Calculated results with some random noise added

We ran approximate HSE06 on a complex of an Y atom occupying a Hf site and a vacant O site in polar orthorhombic HfO2 and found that its binding energy (positive if they attract) (Y_Hf(0) + v_O(+2) → Y_Hf–v_O(+2)) is 0.57 eV.